# Surrogate-model predictions for known or invented materials (not simulated directly)

ML-r²SCAN gives Ca3Ni2Ag (Cmmm) an enthalpy of formation of -0.05 eV per atom.

ML-r²SCAN+rVV10 predicts that ML SnSe on a PtTe2 electrode has a rigid work of separation of 0.39 J/m².